crystal; symmetry; system; method; remark; formation energy with Fermi level at valence band top (charge -1) [eV]
cubic ordered GaAs₀.₈₇₅P₀.₁₂₅; F4̄3m; H at the P position (HP), in the growth that favours it most; ML-r2SCAN with HSE06 band edges; further charges may be stable; 3.06
monoclinic Sr₃Si₂As₄; C2/c; C at the As position (CAs), in the growth that favours it most; ML-r2SCAN+rVV10 with HSE06 band edges; further charges may be stable; 3.22
monoclinic TlBa₂SbO₆; C2/m; O vacancy defect (VO), in the growth that favours it most; ML-r2SCAN with HSE06 band edges; further charges may be stable; 3.66
MgHg2CdTe4; I-42m; Li on Hg's site, in the growth that favours it most; ML-r2SCAN+rVV10 with HSE06 band edges; further charges may be stable; 0.85